HoTlSe<sub>2</sub> in R-3m, #166 by ML-r2SCAN+rVV10 (remark: without LO-TO splitting) → ω<sub>max</sub>(Γ) 172 cm-1
GaAsSb (Sb content 50%)/InAlAs (In content 6.25%) heterojunction, pseudomorphic on Ge(110) by ML-HSE06 + SOC (remark: this method failed a lab check) → conduction-band edge of the second layer above that of the first layer 0.0 eV
Al<sub>16</sub>CuPt<sub>15</sub>Se<sub>8</sub>S<sub>24</sub> in P1, #1, (1 -3 2) face by ML-r²SCAN → specific surface energy 0.8 J/m^2
SnMgTeO<sub>6</sub> in P4<sub>2</sub>nm, #102 by ML-HSE06 → predicted bandgap energy 3.2 eV